Surrogate-model predictions

- MoP₂(010) (Cmc2₁)/YCu₅(101̄0) (P6/mmm) stack: ML-predicted r2SCAN+rVV10 work of separation 2.86 J/m²
- Co₂Si(100) (Pnma)/Gd₃GaO₆(110) (Cmc2₁) stack: ML-predicted r2SCAN+rVV10 (remark: this method failed a lab check: work of separation) work of separation 1.68 J/m²
- BaS(100) (Fm3̄m)/BaBr₂(100) (Pnma) stack: ML-predicted r2SCAN+rVV10 work of separation 0.29 J/m²
- CrB(010) (Cmcm)/Ce₂N₂Se(011̄1) (P3̄m1) stack: ML-predicted r2SCAN+rVV10 (remark: this method failed a lab check: work of separation) work of separation 2.42 J/m²
- P-62m Pt2Ge(10-10) on Im-3m Ta(100): ML-predicted r2SCAN+rVV10 work of separation 5.24 J/m²
- Fm-3m Rh(100) on Immm Li2PdO2(011): ML-predicted r2SCAN+rVV10 (remark: this method failed a lab check: work of separation) work of separation 1.28 J/m²
- TaRu(101) (P4/mmm)/ThP(100) (Fm3̄m) stack: ML-predicted r2SCAN+rVV10 work of separation 2.61 J/m²
- I41/amd WB(001) on Pa-3 RuTe2(110): ML-predicted r2SCAN+rVV10 (remark: this method failed a lab check: work of separation) work of separation 1.91 J/m²
- Pt₆Si₅(001) (P2₁/m)/Zr₂Ni(211) (I4/mcm) stack: ML-predicted r2SCAN+rVV10 work of separation 4.21 J/m²
- Ta(111) (Im3̄m)/InSb(111)A (F4̄3m) stack: ML-predicted r2SCAN+rVV10 (remark: this method failed a lab check: work of separation) work of separation 2.83 J/m²
- Pnma GdScO3(001) on Cmc21 HfGeTe4(010): ML-predicted r2SCAN+rVV10 work of separation 0.3 J/m²
- FePt(001) (P4/mmm)/Cu₆Sn₅(001) (C2/c) stack: ML-predicted r2SCAN+rVV10 work of separation 3.4 J/m²
- Zr₃O(101̄1) (R3̄c)/CaTi₂O₄(001) (Cmcm) stack: ML-predicted r2SCAN+rVV10 work of separation 2.57 J/m²
- I4/mmm NbPd3(101) on P-4m2 AlGaAs2(100) [zincblende (110)]: ML-predicted r2SCAN+rVV10 (remark: this method failed a lab check: work of separation) work of separation 2.79 J/m²
- Mg(0001) (P6₃/mmc)/CaMoO₄(101) (I4₁/a) stack: ML-predicted r2SCAN+rVV10 (remark: this method failed a lab check: work of separation) work of separation 0.64 J/m²
- NbGa₃(101) (I4/mmm)/NbGe₂(101̄0) (P6₂22) stack: ML-predicted r2SCAN+rVV10 work of separation 2.94 J/m²